Estimated by a model fitted to DFT

compound; functional; remark; work of separation [J/m²]
A15 Nb₃Au(110)/cubic Ir(111); surrogate r2SCAN+rVV10; -; 5.9
C2/m CoGe(100) on P6/mmm YB2(10-11); surrogate r2SCAN+rVV10; -; 3
tetragonal Ca₂ZnN₂(001)/trigonal SrMg₂N₂(101̄1); surrogate r2SCAN+rVV10; -; 1.6
face-centered cubic Pt(100)/hexagonal CrSb(101̄0); surrogate r2SCAN+rVV10; -; 3.5
cubic SrHg(110)/palmierite-type Ba₃P₂O₈(0001); surrogate r2SCAN+rVV10; this method failed a lab check: work of separation; 0.5
hexagonal Sc₅Ge₃(101̄0)/rhombohedral NaHoS₂(101̄4); surrogate r2SCAN+rVV10; this method failed a lab check: work of separation; 1.5
trigonal SrZn₂As₂(101̄1)/tetragonal AgGaSe₂(110); surrogate r2SCAN+rVV10; -; 0.5
face-centered cubic Ag(100)/tetragonal HfH₂(101); surrogate r2SCAN+rVV10; -; 2
orthorhombic TiSi(001)/hexagonal Hf₅Ge₃(101̄1); surrogate r2SCAN+rVV10; -; 3
Os(0001) in contact with B-ended MoB₂(0001); surrogate r2SCAN+rVV10; this method has passed no lab check, and failed one on pairs that react; 4.2
cubic RbH(100)/spinel ZnRh₂O₄(100); surrogate r2SCAN+rVV10; -; 1.9
Ga(010) on Ta2C(01−11) (anti-CdI2 structure); surrogate r2SCAN+rVV10; this method has passed no lab check, and failed one on pairs that react; 2.7
orthorhombic NiGe(101)/face-centered cubic Ac(111); surrogate r2SCAN+rVV10; -; 2.8
cubic LaZn(110)/monoclinic Ta₆S(101̄); surrogate r2SCAN+rVV10; -; 2.6
rhombohedral Y₂C(0001)/monoclinic Pt₅Se₄(001); surrogate r2SCAN+rVV10; -; 2.9
CsCl-type TiTc(100)/hexagonal BN(0001); surrogate r2SCAN+rVV10; this method failed a lab check: work of separation; 1
orthorhombic Ir₂Si(100)/cubic ZrRh₃(110); surrogate r2SCAN+rVV10; -; 4.8
Pm-3m FeNi3(100) on P4/mbm Hf3Si2(110); surrogate r2SCAN+rVV10; -; 4.4
hexagonal Nb₄AlC₃(0001)/trigonal BaMg₂Bi₂(0001); surrogate r2SCAN+rVV10; this method failed a lab check: work of separation; 2.1
cubic ZnSe(110)/perovskite KTaO₃(110); surrogate r2SCAN+rVV10; -; 0.9
α-Al(100)/orthorhombic Fe₃C(110); surrogate r2SCAN+rVV10; -; 3.3
cubic LaNi₂(100)/tetragonal ZnF₂(110); surrogate r2SCAN+rVV10; this method failed a lab check: work of separation; 1.7
cubic BaTe(100)/ε-ZnO₂H₂(001); surrogate r2SCAN+rVV10; -; 1.2
Pm-3m Ti3AlC(110) on Fd-3m Ca2Nb2O7(110); surrogate r2SCAN+rVV10; this method failed a lab check: work of separation; 1.9